# Estimates from a network trained on simulations (not simulated directly)

[ML-r2SCAN+rVV10] InYBa2O5 (Cmc21, #36): shear modulus G = 40.5 GPa
[ML-r2SCAN] Ti4Sc7C12 (P1, #1): shear modulus G = 110 GPa
[ML-r2SCAN+rVV10] In14Al2Ge8Se7S (P1, #1): shear modulus G = 22.3 GPa
[ML-r2SCAN+rVV10] NiBa16P10F3 (Pnma, #62): shear modulus G = 19.5 GPa